Machine-learning estimates, not calculations

We ran ML-estimated HSE06 on an As_O substitution paired with Mg on the Zn site in B4 ZnO (remark: shallow levels aren't counted) and found that its ε(+2/+1) above the valence band maximum is 0.38 eV.
We ran ML-HSE06 on the P_N-Ni_i complex in wurtzite AlN (remark: shallow levels aren't counted) and found that its energy of the +2/+1 transition above the valence band top is 1.41 eV.
When the 1NN complex of the P-on-Al substitution with one Fe atom in place of a host Al atom in alpha-Al2O3 [R-3c] is calculated with ML-HSE06 (remark: shallow levels aren't counted), the transition level above valence band (+1/-1) is 5.2 eV.
We ran ML-HSE06 on the 1NN complex of Sb on the C sublattice with a single Sn atom replacing C in cubic diamond (C) (remark: shallow levels aren't counted) and found that its ε(+1/-1) above the valence band maximum is 5.13 eV.